# Output of a DFT surrogate for real and hypothetical materials (not calculations)

Crystal & Symmetry & Case & Method & Remark & Result \\
\hline
Fd$\bar{3}$m Ge (100) on top of P4/nmm BaHfN$_{2}$ (001) & - & - & ML-r2SCAN+rVV10 with HSE06 band edges & - & valence offset (film less substrate) 1.49 eV \\
tetragonal Be(NO$_{3}$)$_{2}$·4H$_{2}$O & I$\bar{4}$2d & temperature: 300 & ML-r2SCAN meta-GGA & - & mean lattice thermal conductivity with one isotope of each element at 300 K by the Boltzmann equation in r2SCAN 1.49 W/(m K) \\
Li (110) deposited on rock salt-structured KBr (110) & - & - & ML-r2SCAN+rVV10 with HSE06 band edges & - & electron barrier 0.85 eV \\
Fd$\bar{3}$m ZrMo$_{2}$ (110)/R$\bar{3}$ MgPdF$_{6}$ (0001) interface & - & - & ML-r2SCAN+rVV10 & this method failed a lab check & work of separation 6.55 J/m² \\
monoclinic SnPdSr & P2$_{1}$/c & (001) surface plane & ML-r2SCAN meta-GGA & - & surface energy 0.82 J/m² \\
cubic AgMg$_{7}$ & Fm$\bar{3}$m & - & ML-r2SCAN meta-GGA & - & plasma frequency 7.46 eV \\
orthorhombic FeAl$_{2}$Mn$_{3}$Si$_{2}$Ge$_{2}$ & Cmcm & - & ML-r2SCAN meta-GGA & - & resistivity at 300 K 53 μΩ cm \\
hexagonal ZnRu$_{5}$ & P$\bar{6}$2m & - & ML-r2SCAN+rVV10 & - & shear modulus 144 GPa \\